Surrogate-model predictions

compound  symmetry  system  method  result
ZnO  -  diffusing Mo interstitials with charge +2, wurtzite  ML-predicted r2SCAN  migration barrier 1.23 eV
TiO2  -  Ti-site P with an adjacent Ti vacancy in the -3 charge state, rutile  ML-predicted r2SCAN  rate-limiting migration barrier 2.04 eV
SnO2  P42/mnm  Y interstitial, q = +3, rutile  estimated r2SCAN  rate-limiting migration barrier 0.83 eV
AlN  P63mc  interstitial antimony diffusion, wurtzite, charge +3  estimated r2SCAN  diffusion barrier 1.94 eV
silicon  -  mobile interstitial Co, q = +2  ML-HSE06  kinetic barrier to long-range diffusion 0.69 eV
GaN  P63mc  Cd_int^+2, wurtzite  surrogate r2SCAN  migration energy 0.93 eV
Sc2O3  Ia-3  interstitial Sb diffusion, bixbyite, charge +5  surrogate HSE06  migration energy 2.41 eV
HfSiO4  I41/amd  Te(i) carrying total charge +2, zircon-type  ML-r2SCAN  hopping barrier for long-range diffusion 1.05 eV
BAs  F-43m  Ge(i) carrying total charge +1, zinc-blende  estimated r2SCAN  migration energy 1.58 eV
La2O3  -  +5 state of Ta in interstitial configuration, hexagonal  ML-estimated r2SCAN  diffusion barrier 1.82 eV
MgO  Fm-3m  interstitial Nb with charge +1, rock-salt  ML-estimated r2SCAN  hopping barrier for long-range diffusion 0.88 eV
α-Al2O3  -  interstitial As atoms with charge +3  ML-predicted r2SCAN  migration barrier 3.05 eV
CoSi2  -  H_Co with a neighbouring V_Co, fluorite-type  ML-r2SCAN  diffusion barrier 2.15 eV
ZnS  -  0 state of Ge atom at an interstitial site, zinc-blende  ML-estimated r2SCAN  migration enthalpy 0.75 eV
Si2N2O  Cmc21  Cu interstitial [-1], orthorhombic  surrogate HSE06  long-range migration barrier 0.41 eV
GaAs  F-43m  vacancy-mediated sulfur diffusion, zinc-blende, on As's site, paired with a vacancy of As, charge -1  surrogate HSE06  migration energy 2.67 eV
4H-SiC  -  vacancy-assisted As on C sites (with V_C), q = +2  surrogate r2SCAN  migration barrier 5.3 eV
AlAs  F-43m  vacancy-mediated oxygen diffusion, zinc-blende, on As's site, paired with a vacancy of As, charge -2  ML-HSE06  migration barrier 2.76 eV
CdTe  F-43m  Bi migration by the interstitial mechanism, zinc-blende, charge +1  estimated HSE06  migration barrier 0.8 eV
monoclinic HfO2  -  N in interstitial configuration [-3]  ML-r2SCAN  diffusion barrier 2.32 eV
bulk hexagonal BN  -  Cd atom at an interstitial site in the +2 charge state  ML-predicted r2SCAN  long-range migration barrier 0.3 eV
LaAlO3  R-3c  interstitially diffusing Au with charge +3, rhombohedral  ML-r2SCAN  rate-limiting migration barrier 2.07 eV
fluorite CaF2  -  Si_Ca–V_Ca complex with charge 0  ML-estimated HSE06  migration barrier 2.07 eV
LiTaO3  -  interstitially diffusing Au [-1], rhombohedral  ML-predicted r2SCAN  migration enthalpy 1.1 eV